Within ML-DD-RSH-CAM, a sulfur vacancy in YAlS₃ (R3̄) (remark: further charges may be stable) is found to have a charge-state transition level (0/1−) referenced to the VBM of 3.39 eV.
Hydrogen at an interstitial site in CuSCN (R3m) was studied in ML-r²SCAN with HSE06 band edges (remark: further charges may be stable), where its charge-state transition level (0/1−) referenced to the VBM equals 1.06 eV.
A fluorine self-interstitial in BaRaIrPbF₁₂ (Cmm2) was studied in ML-HSE06 (remark: further charges may be stable), where its charge-state transition level (0/1−) referenced to the VBM equals 1.18 eV.
A chlorine-on-sulfur substitution in Ag₂MgSiSe₃S (Cm) was studied in ML-r²SCAN with HSE06 band edges (remark: further charges may be stable), where its charge-state transition level (0/1−) referenced to the VBM equals 1.62 eV.
Within ML-r²SCAN with HSE06 band edges, a lithium-on-zinc substitution in ZnGa₂SnAs₄ (I4̄2m) (remark: further charges may be stable) is found to have a charge-state transition level (0/1−) referenced to the VBM of 0.01 eV.
A titanium-on-tantalum substitution in Y₃TaO₇ (C222₁) was studied in ML-r²SCAN with HSE06 band edges (remark: further charges may be stable), where its charge-state transition level (0/1−) referenced to the VBM equals 0.90 eV.
Within ML-r²SCAN with HSE06 band edges, a nitrogen-on-selenium substitution in CsDySb₂TeSe₄ (Pnma) (remark: further charges may be stable; 4f levels left out) is found to have a charge-state transition level (0/1−) referenced to the VBM of 0.06 eV.
Within ML-r²SCAN+rVV10 with HSE06 band edges, a nitrogen-on-selenium substitution in Mg₂CdSe₃ (Cc) (remark: further charges may be stable) is found to have a charge-state transition level (0/1−) referenced to the VBM of 0.63 eV.
A tantalum-on-tungsten substitution in WSe₂ (P6₃/mmc) was studied in ML-DD-RSH-CAM (remark: further charges may be stable), where its charge-state transition level (0/1−) referenced to the VBM equals 0.13 eV.
A nitrogen-on-oxygen substitution in melilite-type Ba₂MgGe₂O₇ was studied in ML-HSE06 (remark: further charges may be stable), where its charge-state transition level (0/1−) referenced to the VBM equals 2.44 eV.
A niobium-on-hafnium substitution in Hf₃SiO₈ (I4̄2m) was studied in ML-HSE06 (remark: further charges may be stable), where its charge-state transition level (0/1−) referenced to the VBM equals 4.42 eV.
Within ML-r²SCAN with HSE06 band edges, a nickel-on-copper substitution in roterbärite (BiCuPdSe₃) (remark: further charges may be stable) is found to have a charge-state transition level (0/1−) referenced to the VBM of 0.87 eV.
Within ML-HSE06, an antimony-on-germanium substitution in Ag₂GeS₃ (Cmc2₁) (remark: further charges may be stable) is found to have a charge-state transition level (0/1−) referenced to the VBM of 1.01 eV.
In on Zn's site in Sr2ZnN2 (I4/mmm) was studied in ML-DD-RSH-CAM (remark: further charges may be stable), where its charge-state transition level (0/1−) referenced to the VBM equals 1.67 eV.
Within ML-DD-RSH-CAM, Ge on As's site in ZnGa4As4S (R3m) (remark: further charges may be stable) is found to have a charge-state transition level (0/1−) referenced to the VBM of 0.11 eV.
Within ML-HSE06, a magnesium-on-aluminum substitution in ordered AlSb₀.₁₂₅As₀.₈₇₅ (F4̄3m) (remark: further charges may be stable) is found to have a charge-state transition level (0/1−) referenced to the VBM of 0.26 eV.
Within ML-r²SCAN with HSE06 band edges, a silicon-on-arsenic substitution in Mg₃As₂ (Ia3̄) (remark: further charges may be stable) is found to have a charge-state transition level (0/1−) referenced to the VBM of 0.74 eV.
Within ML-r²SCAN with HSE06 band edges, Li on Zn's site in Zn3BeSe4 (I-42m) (remark: further charges may be stable) is found to have a charge-state transition level (0/1−) referenced to the VBM of 0.15 eV.
Within ML-HSE06, a tellurium vacancy in AlSbTe (Pm) (remark: further charges may be stable) is found to have a charge-state transition level (0/1−) referenced to the VBM of 1.12 eV.
Within ML-r²SCAN with HSE06 band edges, a scandium-on-beryllium substitution in MgBeS₂ (I4̄2d) (remark: further charges may be stable) is found to have a charge-state transition level (0/1−) referenced to the VBM of 4.14 eV.
Antisite copper on the gallium sublattice in CuGa₃O₆ (P2₁/m) was studied in ML-r²SCAN with HSE06 band edges (remark: further charges may be stable), where its charge-state transition level (0/1−) referenced to the VBM equals 1.66 eV.
Within ML-r²SCAN with HSE06 band edges, a tellurium vacancy in CrTe₈S₃O₂₈ (P1̄) (remark: further charges may be stable) is found to have a charge-state transition level (0/1−) referenced to the VBM of 0.77 eV.
An yttrium vacancy in Y₂CSe (P6₃/mmc) was studied in ML-HSE06 (remark: further charges may be stable), where its charge-state transition level (0/1−) referenced to the VBM equals 0.25 eV.
A beryllium-on-boron substitution in Sr₂CBN₃ (P4/mmm) was studied in ML-r²SCAN with HSE06 band edges (remark: further charges may be stable), where its charge-state transition level (0/1−) referenced to the VBM equals 0.34 eV.